These calculated values have been blurred a little, so none is exact

approximate HSE06 run on β-Ga2O3, substitutional C on the O sublattice finished: thermodynamic charge transition level (+4/0) from the valence band = 2.67 eV
approximate HSE06 run on monoclinic HfO2 (P21/c), Mg_Hf substitution paired with a S_O substitution finished: Fermi-level-dependent binding energy at the conduction band's bottom = 1.21 eV